A fitted model's guesses for known or invented materials

Calculations on tetragonal Ti-Rh-In compound Ti$_4$RhIn$_3$ [P4/mmm] with ML-r2SCAN yield a cohesive energy E$_c$ including the spin-orbit interaction of 4.22 eV per atom.

Calculations on tetragonal Hf$_2$Mg$_5$Mn$_2$Al$_2$In$_2$Ir$_3$ [I-4m2] with ML-r2SCAN yield a cohesive energy E$_c$ including the spin-orbit interaction of 4.11 eV per atom.

Calculations on HfAg8 [I4/mmm] with ML-r2SCAN yield a cohesive energy E$_c$ including the spin-orbit interaction of 3.24 eV per atom.

With ML-r²SCAN+rVV10, we obtain for Y6HfScIn6Te16 [C2/m] a cohesive energy E$_c$ including the spin-orbit interaction of 4.02 eV per atom.